# Output of a DFT surrogate for known or invented materials (not first-principles results)

ML-r2SCAN and r2SCAN+rVV10 predicts that Al3Te3I in Pnma, No. 62 has a static dielectric constant of 7.8. ML-r2SCAN+U, with HSE06's ε∞ gives Mn3In3TiSbO12 in P213 a static dielectric constant of 15.7. ML-r2SCAN and PBEsol+U predicts that InMo4S8 in F-43m, No. 216 has a static dielectric constant of 12.3. ML-PBEsol+U gives MnNi2Sb6O18 in Cmcm, No. 63 a static dielectric constant of 12.0. ML-r2SCAN+rVV10 predicts that InGeSiAs in Pmn2_1, No. 31 has a static dielectric constant of 14.7. ML-r2SCAN and r2SCAN+rVV10 gives PSF in P2_1, No. 4 a static dielectric constant of 5.09. ML-r2SCAN+U and HSE06 predicts that SrLa2MnO6 in P2_1/m, No. 11 has a static dielectric constant of 32.5. ML-r2SCAN and r2SCAN+rVV10 predicts that Cs3In2Cl9 in P63/mmc has a static dielectric constant of 6.27. ML-r2SCAN predicts that Bi14W5O36 in C2, No. 5 has a static dielectric constant of 46.8. ML-r2SCAN and HSE06 gives Pr2Fe2O3Se2 in I4/mmm a static dielectric constant of 21.7. ML-r2SCAN, with HSE06's ε∞ gives Gd3PW3O16 in Cm, No. 8 a static dielectric constant of 9.7. ML-r2SCAN gives Gd4MgZn2CuO9 in I2_12_12_1, No. 24 a static dielectric constant of 19.2. ML-r2SCAN and r2SCAN+rVV10 predicts that Sr3As2S6 in P2_1/c, No. 14 has a static dielectric constant of 11.4. ML-r2SCAN+rVV10 and HSE06 gives C2H7YO8S in P-1, No. 2 a static dielectric constant of 5.63. ML-r2SCAN predicts that Na3LiZnTeO6 in C2, No. 5 has a static dielectric constant of 10.4. ML-r2SCAN and r2SCAN+rVV10 gives Na2AgTaS4 in Fddd, No. 70 a static dielectric constant of 7.4.